Machine-learning estimates, not calculations

| Crystal | Case | Theory | Pair binding energy at total charge 0 [eV] |
|---|---|---|---|
| monoclinic HfO2 | In atom occupying a Hf site paired with substitutional Li on the Hf sublattice | estimated HSE06 | 0.86 |